Approximate values: calculated results with some random noise added.

Using approximate r²SCAN+rVV10 with HSE06 band edges, we find that the ΔEv (SrN2O6 relative to InSe) for the SrN2O6(111) [Pa-3]/InSe(0001) [R3m] heterointerface is about -4.3 eV.
Using approximate DFT-HSE06, we find that the binding energy Eb (> 0 is attractive) for neutral defects for a defect pair of La on the Sr site and interstitial H in tetragonal SrTiO3 (I4/mcm) (remark: sensitive to the host's soft mode; the perfect host can distort, which the reference lacks) is -0.18 eV.
In approximate DFT-HSE06, the migration barrier Em in the [0 0 1] direction associated with Hf-vacancy-assisted migration of Hf-site Ti in HfO2 (P2_1/c, monoclinic, q=-4) is about 2.48 eV.
We consider the junction between SrSnO3 and KTa0.25Nb0.75O3, strained to KTa0.25Nb0.75O3 (001), for which the approximate dielectric-dependent hybrid+SOC ΔEv (SrSnO3 relative to KTa0.25Nb0.75O3) is -0.64 eV.
Within approximate DFT-HSE06, the (0/+2) defect level above the top of the valence band for Se on P's site next to a vacancy of P in zinc-blende InP (F-43m) (remark: the host may rearrange around Se_P–v_P(0)) comes to about 0.73 eV.
With approximate r²SCAN+rVV10 with HSE06 band edges, the n-type Schottky barrier for the W(111)/ML ZrSe2 contact (remark: this method failed a lab check: a barrier's change between two contacts, against spectra) is 0.30 eV.
System: the Ge/Si0.25Ge0.75(001) heterojunction with an interfacial Ge or Si atom replaced by Sn (0.79×10¹⁴ cm⁻²) (remark: the alloy is an ordered stand-in); functional: approximate DFT-r2SCAN; shift of ΔEv and ΔEc (Ge − Si0.25Ge0.75): about 0.0 eV.
Note on a defect pair of C on the O site and S on the O site in monoclinic HfO2 (remark: the host may rearrange around C_O–S_O(+8); C_O–S_O(+8) may not be converged; C_O–S_O(+6) may not be converged; a level of C_O–S_O may be missing): (+6/+8) defect level above the top of the valence band with approximate PBE0 is 0.96 eV.
Here the migration barrier Em in the [0 0 1] direction for diffusion of interstitial Ca in SnO2 (P4_2/mnm, rutile, q=+2) is given by approximate DFT-r2SCAN as 0.24 eV.
Using approximate DFT-HSE06, we find that the binding energy Eb (> 0 is attractive) for EF at midgap for a defect pair of P on the Si site and Y on the Zr site in zircon (ZrSiO4) is 0.62 eV.
The approximate DFT-r2SCAN prediction for the total energy with the impurity replacing As in the first atomic layer of GaAs minus that with it at the main interface site of Se in place of As or P at the interface of In0.5Ga0.5P on GaAs(001) (1.56×10¹⁴ per cm²) is about 0.02 eV.
For largely disordered CuTi/a-ZrO2, with 4.5 interfacial O atoms per nm² (remark: a learned potential made the glass), the unrelaxed W_sep at the approximate DFT-r2SCAN level of theory is about 4.6 J/m^2.
Going by approximate LDA (VASP, on a learned potential's structure, mesh ang: 48), the average segregation energy per defect for a Σ11(113) GB in copper with a monovacancy at the compressed site in a 2-fold simulation cell should be about 0.3 eV.
When O on As's site next to interstitial H in zinc-blende AlAs (F-43m) is treated with approximate DFT-HSE06, the binding energy Eb (> 0 is attractive) for (O_As–H_i)^+2 formed from O_As^+1 + H_i^+1 is about 0.56 eV.
Note that the approximate DFT-HSE06 segregation energy from bulk Si for Si0.5Ge0.5 on (001) Si with As substitution for either Ge or Si at the interface (1.69×10¹⁴ cm⁻²) (remark: the alloy is an ordered stand-in) is about 0.00 eV.
Approximate DFT-r2SCAN puts the energy to transfer the dopant from the Al0.25Ga0.75N interior to the interface for Zn substituting for Al or Ga at the Al0.25Ga0.75N/GaN(0001) interface (2.85×10¹⁴ cm⁻²) at -0.04 eV.
